Approximate values from a learned model for materials that may not exist

When 1T-TaSe2/1L-BiOI is calculated with ML-r²SCAN+rVV10, the work of separation without relaxation is 0.24 J/m2. We ran ML-RPBE on a (2 0 1)-oriented orthorhombic AsGaO4Sb surface (space group Cmmm, no. 65) and found that its ΔE_H (RPBE) is 0.18 eV. When a (2 0 1)-oriented orthorhombic AlIn3S7Sr surface (space group Cmm2, no. 35) is calculated with ML-DFT-r2SCAN, the energy of fluorine adsorption with the regularized-restored SCAN (r²SCAN) functional is -0.42 eV. We ran ML-r²SCAN with HSE06 band edges on the Si(001)/PdSn interface, with segregated Pt (remark: this method failed a lab check) and found that its Schottky barrier Φ_n is 0.66 eV. When a native O interstitial in cubic GeO8Sr6 (space group Fm-3m, no. 225) is calculated with ML-DFT-HSE06 (remark: further charges may be stable), the (+/0) thermodynamic transition level above the valence band edge is 0.66 eV. We ran ML-r²SCAN with HSE06's shift on amorphous Al44Ti45B11 oxynitride with 47% N (remark: a learned potential made the glass; this method failed a lab check) and found that its estimated optical gap E_opt from Tauc extrapolation is 3.29 eV. When Si0.49N0.35O0.16 glass (density 2.877 g/cm³) is calculated with ML-r²SCAN+rVV10 (remark: a learned potential made the glass), the energy of formation ΔE_f is -1.17 eV per atom. When monoclinic AuGaNYb2 (space group P21/m, no. 11) is calculated with ML-DFT-r2SCAN, the estimated energy gap is 0.00 eV. When Sb(0001)/V-terminated V3Si(001) is calculated with ML-r²SCAN+rVV10 (remark: this method failed a lab check), the work of separation (WoS) is 2.02 J/m2. When monoclinic Al2BGaO10V4 (space group P2/m, no. 10) is calculated with ML-r²SCAN+U, the bulk modulus K is 191 GPa. When a (0 1 0)-oriented orthorhombic Pt4Si3Zn surface (space group Pmn21, no. 31) is calculated with ML-DFT-r2SCAN, the workfunction is 4.75 eV. When Na2Ga2Si3O10 (space group C2) is calculated with ML-GW (G₀W₀@r²SCAN), the estimated energy gap is 7.49 eV. We ran ML-DFT-HSE06 on monoclinic FMnMoO4Tl (space group C2/c, no. 15) and found that its estimated energy gap is 3.69 eV. When Hg migration by the vacancy mechanism in Zr2Pd3Hg (space group P4mm) (path: the easiest) is calculated with ML-r²SCAN on a learned potential's paths, the migration energy is 1.02 eV. When the Si(111)/Er5Si3 interface is calculated with ML-r²SCAN with HSE06 band edges (remark: this method failed a lab check; 4f levels left out), the Schottky barrier Φ_n is 0.28 eV. When the ZrO2/V3Os interface is calculated with ML-DFT-r2SCAN (remark: a learned potential made the glass), the ideal work of separation with unrelaxed surfaces is 3.53 J/m2.